Machine-learning estimates, not calculations

[ML-r²SCAN+rVV10] interface between NiAl(110) and TaSi2(11−21) (remark: this method has passed no lab check, and failed one on pairs that react): work of interfacial separation per unit area = 3.07 J/m²
[ML-r²SCAN+rVV10] La3TaO7(110)/Ag3AsS4(010): interface separation energy = 0.76 J/m²